# ML estimates (not calculations)

Calculations on Tl<sub>3</sub>ZrGa<sub>3</sub>Se<sub>8</sub> (space group P2<sub>1</sub>) with ML-r2SCAN+rVV10 yield a m*<sub>h</sub>,∥c of 0.96 m_e.
Calculations on Sr<sub>2</sub>GeSe<sub>4</sub> (space group Ama2) with ML-r2SCAN+rVV10 yield a m*<sub>h</sub>,∥c of 2.35 m_e.